Machine-learning estimates for materials that may not exist.

At the ML-r²SCAN level, Al₂MgGeO₆ (P2₁/c) shows a speed of sound (longitudinal) of 8.45 km/s.
At the ML-r²SCAN level, Mg5Co4Ir (P4/mmm) shows a speed of sound (longitudinal) of 5.09 km/s.
According to ML-r²SCAN, Ca₂Pt₄SnSi₃ (P-4m2) has a speed of sound (longitudinal) of 4.23 km/s.
At the ML-r²SCAN level, UBeS (P4/nmm) shows a speed of sound (longitudinal) of 4.44 km/s.
According to ML-r2SCAN+rVV10, Ca₃TeO₂ (P-3m1) has a speed of sound (longitudinal) of 5.83 km/s.
According to ML-r²SCAN, W₆MoCr (P4/mmm) has a speed of sound (longitudinal) of 5.45 km/s.
At the ML-r²SCAN level, strontium fluorotitanate (Fm-3m) shows a speed of sound (longitudinal) of 5.73 km/s.
According to ML-r2SCAN+rVV10, C₁₁H₁₁ClN₅O₇Re (P-1) has a speed of sound (longitudinal) of 3.06 km/s.
At the ML-r²SCAN level, ZrMgPd₂ (Fm-3m) shows a speed of sound (longitudinal) of 4.82 km/s.
At the ML-r²SCAN level, Y3VFe8 (R3m) shows a speed of sound (longitudinal) of 5.15 km/s.
At the ML-r²SCAN level, Ru15InB24 (P3m1) shows a speed of sound (longitudinal) of 7.87 km/s.
At the ML-r2SCAN+rVV10 level, CaAgSe₂ (P4/nmm) shows a speed of sound (longitudinal) of 4.04 km/s.
According to ML-r²SCAN, LaCoGa (C2/m) has a speed of sound (longitudinal) of 3.85 km/s.
According to ML-r²SCAN, BaSrPd₈Ca₂ (P6/mmm) has a speed of sound (longitudinal) of 4.15 km/s.
According to ML-r²SCAN, SrLa₅Mn₄ (P4/mmm) has a speed of sound (longitudinal) of 3.04 km/s.
At the ML-r²SCAN level, ScHfCoNi (F-43m) shows a speed of sound (longitudinal) of 4.96 km/s.
According to ML-r²SCAN, Ca₄PdAg₃ (Pm) has a speed of sound (longitudinal) of 3.77 km/s.
According to ML-r²SCAN, CaPdMnSn (Amm2) has a speed of sound (longitudinal) of 4.10 km/s.
At the ML-r2SCAN+rVV10 level, Ba₂AgSnS₅ (C2/m) shows a speed of sound (longitudinal) of 3.80 km/s.
At the ML-r2SCAN+U level, Be₄CoO₈ (C2/m) shows a speed of sound (longitudinal) of 9.17 km/s.
According to ML-r²SCAN, TbPd2Ga (Pnma) has a speed of sound (longitudinal) of 4.09 km/s.
At the ML-r²SCAN level, Sc₂SiSe (R-3m) shows a speed of sound (longitudinal) of 6.09 km/s.
According to ML-r²SCAN, Ba₄Ag₃Sn₄₄Pt (I4/mmm) has a speed of sound (longitudinal) of 3.26 km/s.
According to ML-r2SCAN+U, Ba2CuTeO6 (Cmc21) has a speed of sound (longitudinal) of 4.87 km/s.
According to ML-r²SCAN, Mn4Ga3AgPt6Au6 (I-4m2) has a speed of sound (longitudinal) of 3.81 km/s.
According to ML-r²SCAN, TiCuO₃ (P2₁/m) has a speed of sound (longitudinal) of 6.12 km/s.
According to ML-r²SCAN, SrPoSi₃O₉ (P-6c2) has a speed of sound (longitudinal) of 6.02 km/s.
At the ML-r²SCAN level, Tb₂OsB₆ (Pbam) shows a speed of sound (longitudinal) of 7.06 km/s.
According to ML-r²SCAN, SrCu₅Ga₇ (Imm2) has a speed of sound (longitudinal) of 4.72 km/s.
At the ML-r²SCAN level, Ca(SbF6)F (P-1) shows a speed of sound (longitudinal) of 3.68 km/s.
According to ML-r²SCAN, Ba₄La₂Zn (I4/mmm) has a speed of sound (longitudinal) of 2.41 km/s.
According to ML-r²SCAN, V₂Mg₃Bi₄ (P6₃/mmc) has a speed of sound (longitudinal) of 3.35 km/s.